Learned estimates of DFT results (not first-principles results)

When amorphous SiO₂/HfO₂ with a dipole layer of Sn oxide is calculated with ML-r²SCAN (remark: a learned potential made the glass; this method failed a lab check; the HfO2 is largely crystalline), the threshold-voltage change (ΔVTH) is -0.02 V.
We ran ML-r²SCAN on a-SiO₂/(Sn,Rb)Ox/a-HfO₂ (Sn:Rb = 75:25 in the interlayer) (remark: a learned potential made the glass; this method failed a lab check; the HfO2 is largely crystalline) and found that its threshold-voltage change (ΔVTH) is -0.59 V.
When a-SiO₂/(Ga,Bi)Ox/a-HfO₂ (Ga:Bi = 50:50 in the interlayer) is calculated with ML-r²SCAN (remark: a learned potential made the glass; this method failed a lab check; the HfO2 is largely crystalline), the threshold-voltage change (ΔVTH) is -0.38 V.
When amorphous SiO2/HfO2 with an oxide layer of 50% Rb and 50% Ho, at 10.9×10¹⁴ cations/cm² is calculated with ML-r²SCAN (remark: a learned potential made the glass; this method failed a lab check; the HfO2 is largely crystalline), the threshold-voltage change (ΔVTH) is -1.18 V.